# Learned estimates of DFT results for known or invented materials (not calculations)

1. glassy Fe0.8B0.14P0.06: ML-DFT-r2SCAN (remark: a learned potential made the glass) formation energy 0.00 eV/atom